# Machine-learning estimates for real and hypothetical materials

- a-SiO2/a-HfO2 interface with Nd–W oxide interlayer (cation ratio 50:50): ML-DFT-r2SCAN (remark: a learned potential made the glass; this method failed a lab check; the HfO2 is largely crystalline) threshold-voltage change (ΔV_TH) -0.352 V
- Bi5Ca2In5Ir4 [P-62m]: ML-DFT-r2SCAN estimated bandgap 0.00 eV
- AuP2Se3Y6 [C2/m]: ML-DFT-r2SCAN heat of formation -1.81 eV per atom
- Ba3InO6Y [R-3c]: ML-DFT-r2SCAN effective mass of holes 4.0 m₀
- SrAl2O4 [Fd-3m], Zr on Al's site, in the growth that favours it most: ML-r2SCAN with HSE06 band edges (remark: further charges may be stable) defect formation energy at mid-gap -0.56 eV
- Ni2In on AlGaAs2(001): ML-r2SCAN with HSE06 band edges (remark: this method failed a lab check) Schottky barrier height for electrons 0.96 eV
- Cs6Ge3Ir3Pt2Au3 [P3121]: ML-r2SCAN+rVV10 estimated bandgap 0.20 eV
- a-SnO2-In2O3-HfO2-SiO2 (molar ratio 67.1:15.6:9.2:8.1): ML-r2SCAN with HSE06's shift (remark: a learned potential made the glass; this method failed a lab check) estimated Tauc bandgap E_g 2.58 eV
- CaLaZnNiRh [Immm]: ML-DFT-r2SCAN bulk elastic modulus 71 GPa
- Ba3PbF8 [P212121]: ML-DFT-r2SCAN effective mass of holes 9.8 m₀
- a-S37Ga27Ge21Sb15: ML-r2SCAN+D3 (remark: a learned potential made the glass) ΔE_f -0.31 eV per atom
- Bi2Mo3O12 [P21/c], H interstitial (H_i): an ML model of the study of a defect (r2SCAN, against HSE06's band edges, with one trapped carrier's self-interaction removed) (remark: further charges may be stable) mid-gap defect formation energy in the most favourable chemical-potential limit -0.13 eV